Predictions of a model fitted to DFT (not simulated directly).

formula; space group; system; functional; remark; result
monolayer α-In2Se3 (tetrahedral In down) on NbSe2; -; -; ML-r²SCAN+rVV10; -; work of separation without relaxation 0.24 J/m^2
Ga₂GeN₄Zn; C2/c, #15; -; ML-r²SCAN+rVV10; -; K_0 194 GPa
amorphous Sb68Y32 oxynitride with 17% N; -; -; an ML model of a learned potential; -; ρ_mass 5.12 g/cm3
CoAl(110) on Li2O(111) (antifluorite structure); -; -; ML-r²SCAN+rVV10 with HSE06 band edges; -; Schottky barrier to the conduction band 5.33 eV
Pt₃Te₄ contact to ZnSe(001); -; -; ML-DFT-r2SCAN; -; interfacial energy 0.76 J/m^2
Na2CO3; P63/mmc; -; ML-DFT-r2SCAN; -; predicted energy band gap 4.06 eV
Ba6Ca7Ga4Rh2Au3; P-4m2; -; ML-DFT-r2SCAN; -; shear modulus of elasticity 12.4 GPa
Ge₂Ir₄P₁₀Yb; C2/m, #12; -; ML-DFT-r2SCAN; -; formation energy per atom -0.67 eV/atom
MgCdO2; Cm; interstitial H; ML-DD-RSH-CAM; further charges may be stable; trap level E_t − E_v (+/0) 3.63 eV
Pna21 MgSiN2(010) on P63/mmc MoS2(0001); -; -; ML-r²SCAN+rVV10; this method failed a lab check; work of separation (WoS) 0.40 J/m^2
B₂F₂MgO₃; P2₁, #4; -; ML-r²SCAN+U; -; predicted energy band gap 7.33 eV
ZnZrO₃ (zinc zirconate); P6̄2m, #189; -; ML-r²SCAN+U+rVV10; -; shear modulus of elasticity 60 GPa
ZnS(101̄0) (P6₃mc) on top of CuInSe₂(110) (I4̄2d); -; -; ML-r²SCAN+rVV10 with HSE06 band edges; -; VBO (film relative to the substrate) -1.20 eV
PtTe₂–1L-phosphorene interface; -; -; ML-r²SCAN+rVV10; -; work of separation without relaxation 0.33 J/m^2
melt-quenched amorphous As₅₉Sn₂₅Sb₅Te₁₁; -; -; ML-r²SCAN with HSE06's shift; "a learned potential made the glass; this method failed a lab check"; predicted Tauc bandgap E_g 0.28 eV
W(110)–1L-arsenene interface; -; -; ML-r²SCAN+rVV10; -; work of separation without relaxation 2.21 J/m^2
melt-quenched amorphous As₁₇Te₅₂Se₃₁; -; -; ML-r²SCAN+rVV10; a learned potential made the glass; per-atom formation energy 0.08 eV/atom
As₄B₂InNi; I4̄2m, #121; -; ML-r²SCAN+rVV10; -; predicted energy band gap 0.00 eV
ZnSnF₆ (zinc hexafluorostannate); R3̄, #148; Sb_Sn; ML-DD-RSH-CAM; further charges may be stable; trap level E_t − E_v (0/-) 8.33 eV
La₆P₂SSe₃(2 0 1̄) slab; C2/m, #12; -; ML-r²SCAN+rVV10; -; workfunction 2.88 eV
AuBr₄CdCl₇Na₆Rb; P2₁/c, #14; -; ML-r²SCAN+rVV10; -; hole eff. mass 6.5 m₀
Au(111) (Fm3̄m) contact on Ta₃I₇(001) (Cmce); -; -; ML-r²SCAN+rVV10 with HSE06 band edges; this method failed a lab check; Schottky barrier to the conduction band 0.48 eV
Al₇GaP₈; F4̄3m, #216; neutral V_Al, in the aluminum-rich limit; ML-r²SCAN+rVV10; -; formation enthalpy 5.43 eV
Td-WTe₂–1L-Bi₂Te₃ interface; -; -; ML-r²SCAN+rVV10 with HSE06 band edges; this method failed a lab check; Schottky barrier to the conduction band -0.25 eV